Machine-learning estimates, not calculations

P4/mbm Nb3B2(111) on I41/amd NbBO4(110) by surrogate r2SCAN+rVV10 (remark: this method failed a lab check: work of separation) -> work of separation (WoS) 2.47 J m-2
TmTl (100)/TbZn (100) by surrogate r2SCAN+rVV10 -> work of separation (WoS) 3.51 J m-2
P-3m1 Sc2C(0001) on Pnma ThSe2(101) by surrogate r2SCAN+rVV10 (remark: this method failed a lab check: work of separation) -> work of separation (WoS) 1.79 J m-2
Fm-3m K2SiF6(111) on F-43m InSb(111)A by surrogate r2SCAN+rVV10 -> work of separation (WoS) 0.23 J m-2
Cr₃C₂ (001)/Ag (110) by surrogate r2SCAN+rVV10 -> work of separation (WoS) 2.54 J m-2
Cd (0001) deposited on CaCO₃ (10−14) by surrogate r2SCAN+rVV10 (remark: this method failed a lab check: a work of adhesion's change between two substrates) -> interfacial cleavage energy 0.39 J m-2
I4/mcm CuAl2(110) on P-62m CaAgAs(10-10) by surrogate r2SCAN+rVV10 (remark: this method failed a lab check: work of separation) -> work of separation (WoS) 1.89 J m-2
Pd (111)/NiAs (10-11) by surrogate r2SCAN+rVV10 -> work of separation (WoS) 3.18 J m-2
P6/mmm ThIr5(10-10) on P4/mbm Ta3B2(111) by surrogate r2SCAN+rVV10 -> work of separation (WoS) 6.12 J m-2
ZrGe₂ (010)/KI (100) by surrogate r2SCAN+rVV10 (remark: this method failed a lab check: work of separation) -> work of separation (WoS) 0.35 J m-2
BaNb₄O₆ (100)/LaN (100) by surrogate r2SCAN+rVV10 (remark: this method failed a lab check: work of separation) -> work of separation (WoS) 2.17 J m-2
BaAg₂ (121)/IrO₂ (100) by surrogate r2SCAN+rVV10 -> work of separation (WoS) 2.37 J m-2
Im-3m Na(111) on Fm-3m HfO2(111) by surrogate r2SCAN+rVV10 (remark: this method failed a lab check: work of separation) -> work of separation (WoS) 0.62 J m-2
FeRh (100)/Nb₅Se₄ (110) by surrogate r2SCAN+rVV10 -> work of separation (WoS) 2.21 J m-2
CsBr (100)/GaSb (100) by surrogate r2SCAN+rVV10 -> work of separation (WoS) 0.63 J m-2
Zn (0001) deposited on MgSiN₂ (100) by surrogate r2SCAN+rVV10 (remark: this method failed its lab check) -> interfacial cleavage energy 1.4 J m-2